Surrogate-model predictions

Compound & Method & Remark & Result \\
\hline
LaRh2(110) [Fd-3m] covered by TmIn3(110) [Pm-3m] & estimated r2SCAN+rVV10 & - & work per unit area to separate the interface into two free surfaces 3.1 J m⁻² \\
Fe(110) [Im-3m] covered by TiO(201) [C2/m] & estimated r2SCAN+rVV10 & - & work per unit area to separate the interface into two free surfaces 3.5 J m⁻² \\
NbP(103) [I4_1md] covered by ZrRu(100) [Pm-3m] & estimated r2SCAN+rVV10 & - & work per unit area to separate the interface into two free surfaces 4.1 J m⁻² \\
P63mc ZnS(0001)A [4H polytype] on P63/m Sr3GaN3(0001) & estimated r2SCAN+rVV10 & - & work per unit area to separate the interface into two free surfaces 0.8 J m⁻² \\
KYS2(0001) [R-3m] covered by Ta3AlC2(0001) [P6_3/mmc] & estimated r2SCAN+rVV10 & this method failed a lab check: work of separation & work per unit area to separate the interface into two free surfaces 0.4 J m⁻² \\
TiSb2(110) [I4/mcm] covered by Ir2P(110) [Fm-3m] & estimated r2SCAN+rVV10 & - & work per unit area to separate the interface into two free surfaces 2.8 J m⁻² \\
CrSi2(10-10) [P6_222] covered by Tm(10-11) [P6_3/mmc] & estimated r2SCAN+rVV10 & this method failed a lab check: work of separation & work per unit area to separate the interface into two free surfaces 3.7 J m⁻² \\
SrMg(100) [Pm-3m] covered by MoN(10-10) [P6_3mc] & estimated r2SCAN+rVV10 & - & work per unit area to separate the interface into two free surfaces 2.3 J m⁻² \\
Zr2InN(0001) [P6_3/mmc] covered by Ti3Al(0001) [P6_3/mmc] & estimated r2SCAN+rVV10 & - & work per unit area to separate the interface into two free surfaces 4 J m⁻² \\
Co2MnSi(111) [Fm-3m] covered by Au(100) [Fm-3m] & estimated r2SCAN+rVV10 & - & work per unit area to separate the interface into two free surfaces 3.2 J m⁻² \\
Ta-terminated Ta2N(0001) (ε-Fe2N structure)–Ag(001) interface & estimated r2SCAN+rVV10 & this method has passed no lab check, and failed one on pairs that react & reversible work per unit area to separate the interface into two free surfaces 3.3 J m⁻² \\
Gd3BiO3(20-1) [C2/m] covered by GaP(110) [F-43m] & estimated r2SCAN+rVV10 & - & work per unit area to separate the interface into two free surfaces 1.5 J m⁻² \\
TeO2(101) (paratellurite structure)–Pt3Sn(111) interface & estimated r2SCAN+rVV10 & this method failed a lab check: a work of adhesion's change between two substrates & reversible work per unit area to separate the interface into two free surfaces 0.8 J m⁻² \\
Co(110) [Fm-3m] covered by Pt2B(10-10) [P6_3/mmc] & estimated r2SCAN+rVV10 & - & work per unit area to separate the interface into two free surfaces 4.1 J m⁻² \\
Ba3P2O8(0001) [R-3m] covered by Al(110) [Fm-3m] & estimated r2SCAN+rVV10 & this method failed a lab check: work of separation & work per unit area to separate the interface into two free surfaces 0.4 J m⁻² \\
SnSe2(0001) [P-3m1] covered by AlTaO4(010) [Pbcn] & estimated r2SCAN+rVV10 & - & work per unit area to separate the interface into two free surfaces 0.4 J m⁻² \\
P63/mmc Zr3Al3C5(0001) on P-3m1 SnSe2(0001) & estimated r2SCAN+rVV10 & this method failed a lab check: work of separation & work per unit area to separate the interface into two free surfaces 1.8 J m⁻² \\
P6/mmm ZrB2(0001) on Pm-3m TmAu(111) & estimated r2SCAN+rVV10 & - & work per unit area to separate the interface into two free surfaces 3.5 J m⁻² \\
KH(100) [Fm-3m] covered by Be(10-11) [P6_3/mmc] & estimated r2SCAN+rVV10 & this method failed a lab check: work of separation & work per unit area to separate the interface into two free surfaces 0.5 J m⁻² \\
Hf5Al3N(10-10) [P6_3/mcm] covered by Ag(100) [Fm-3m] & estimated r2SCAN+rVV10 & - & work per unit area to separate the interface into two free surfaces 2.6 J m⁻² \\
SrTiO3(110) [Pm-3m] covered by Ir(100) [Fm-3m] & estimated r2SCAN+rVV10 & this method failed a lab check: work of separation & work per unit area to separate the interface into two free surfaces 1.7 J m⁻² \\
Pm-3m TbMg(110) on P42/nmc Nb4O5(100) & estimated r2SCAN+rVV10 & - & work per unit area to separate the interface into two free surfaces 2.9 J m⁻² \\
Sr2NBr(0001) [R-3m] covered by Mg3Sb2(0001) [P-3m1] & estimated r2SCAN+rVV10 & - & work per unit area to separate the interface into two free surfaces 0.3 J m⁻² \\
CdCN2(01-12) [R-3m] covered by Co(110) [Fm-3m] & estimated r2SCAN+rVV10 & this method failed a lab check: work of separation & work per unit area to separate the interface into two free surfaces 1.2 J m⁻² \\